# Neural-network predictions for possibly hypothetical materials (not simulated directly)

Ba$_{2}$TlInSe$_{5}$ [Cmc2$_{1}$] by ML-r2SCAN+rVV10 => energy separation between the two highest valence bands 0.006 eV
CaThP2 [R-3m] by ML-r2SCAN+rVV10 => energy separation between the two highest valence bands 0.001 eV
KAgYCl$_{5}$ [C2/c] by ML-r2SCAN+rVV10 => energy separation between the two highest valence bands 0.022 eV
Rb2PdSe2 [Amm2] by ML-r2SCAN+rVV10 => energy separation between the two highest valence bands 0.309 eV
B4H6Cl4O8 [P-1] by ML-r2SCAN+rVV10 => energy separation between the two highest valence bands 0.058 eV
Ba3Cu2TeC2O12 [P-3m1] by ML-r2SCAN meta-GGA => energy separation between the two highest valence bands 0.028 eV
Ba2MgGa2P4 [C2/m] by ML-r2SCAN meta-GGA => energy separation between the two highest valence bands 0.438 eV
Cs2Bi(IO3)5 [Aem2] by ML-r2SCAN meta-GGA => energy separation between the two highest valence bands 0.033 eV